# Machine-learning estimates for known or invented materials (not first-principles results)

According to ML-r²SCAN+rVV10 and r²SCAN, Rb2AgAsS4 (space group P-1) has a hole Frohlich coupling of 4.1. According to ML-DFT (r2SCAN), Ca7 O16 Si3 Tm2 (space group P6₃/m) has a hole Frohlich coupling of 8.9. At the ML-r²SCAN+rVV10 and r²SCAN level, ordered Mg₀.₅Zn₀.₅Se (space group P4̄m2) shows a hole Frohlich coupling of 1.22. At the ML-r²SCAN+rVV10 and r²SCAN level, Bi1 F2 I1 (space group P3̄m1) shows a hole Frohlich coupling of 5.1. According to ML-r²SCAN+rVV10 and r²SCAN, Be1 Se1 (space group R3m) has a hole Frohlich coupling of 0.50. According to ML-DFT (r2SCAN), C₆H₆O₂S (space group P2₁/c) has a hole Frohlich coupling of 3.03. At the ML-DFT (r2SCAN) level, ThZnAsN (space group P4/nmm) shows a hole Frohlich coupling of 0.79. At the ML-DFT (r2SCAN) level, Bi1 O6 Sb1 Zr1 (space group P3̄1c) shows a hole Frohlich coupling of 2.31.